Estimates, from a fitted model

# ML-estimated energy gap [eV]; ML-estimated highest phonon frequency [cm⁻¹]
Cs2ZrWSe6, 1.3, 330
Cs2PbBr6, 2.3, 191
KHoO2, 6.0, 473
CdPt(SCN)4, 3.0, 2210
RbFeBr3, 2.8, 224
CdTi0.95V0.05O3, 3.5, 726
K3MgSi4P3O18, 7.8, 1259
Sr5Er8Zn4O21, 4.8, 661
Cs4Mg0.05Pb0.95Cl6, 4.4, 201
CeH6N2O10 (C2/c, #15), 3.8, 3240
RbNb3Te1.96V0.04O12, 3.4, 956
Ba2MoO5, 3.5, 870
H6NO4V, 3.7, 3105
BiCdO2F, 3.1, 571
CsCdGaTe3 (C2/c), 1.9, 216
Ag12Sb4Se13, 1.6, 216
BaK2SnS4, 3.3, 360
Cs5Ce2SnCd6P9, 1.0, 308
CsAg, 2.3, 105
CdS3, 2.3, 472
Sr0.5Ca0.5Ta2V2O11, 2.6, 1006
Zr0.98Sn0.02S2, 1.8, 334
BiBr6Rb3, 2.8, 165
SeH2PtN4, 2.2, 2685
Nd0.1Gd1.9SO2, 4.6, 472
BaDyMn2AsP2, 0.57, 326
Ba2PbTe0.25Re0.75O6, 1.7, 836
RbCu2H3S2O10, 3.1, 2593
AgRhSbS2, 0.9, 364
Sr0.95Ca0.05O, 5.7, 323
CdIn1.89Cu1.11Se4, 1.2, 211
CeYb2BrO4, 3.0, 583